Estimates for ideal, clean interfaces

formula, theory, remark, work of separation [J/m²]
CuPd(110) on CoSi(110) (FeSi structure), ML-r2SCAN+rVV10, "this method has passed no lab check, and failed one on pairs that react", 3.6
cubic Ir(111) on top of cubic GeTe(111), ML-r2SCAN+rVV10, this method failed a lab check: work of separation, 2.1
Pm-3m MgAu(110) on Cmc21 Ag2GeS3(100), ML-r2SCAN+rVV10, this method failed a lab check: work of separation, 0.9
hexagonal Ta2AlC(0001) on top of body-centered cubic Ra(100), ML-r2SCAN+rVV10, -, 1.5
Pm-3m TiTc(111) on P42/mnm MoO2(101), ML-r2SCAN+rVV10, -, 4.1
W(110)/scheelite-type CaMoO4(112), ML-r2SCAN+rVV10, this method failed a lab check: a work of adhesion's change between two substrates, 1.3
R-3m CaCN2(01-12) on Pnna SnWO4(010), ML-r2SCAN+rVV10, -, 0.3
La(001)/FeB-type ZrSi(210), ML-r2SCAN+rVV10, "this method has passed no lab check, and failed one on pairs that react", 2.3
cubic Mo3Si(110) on top of tetragonal ZnSnP2(110), ML-r2SCAN+rVV10, this method failed a lab check: work of separation, 3.1
orthorhombic RbO(013) on top of tetragonal Bi2OS2(001), ML-r2SCAN+rVV10, -, 0.2
hexagonal Hf2S(10-12) on top of FeB-type TiB(001), ML-r2SCAN+rVV10, -, 3.7
Pm-3m TbZn(111) on Fm-3m PaN(100), ML-r2SCAN+rVV10, -, 2.3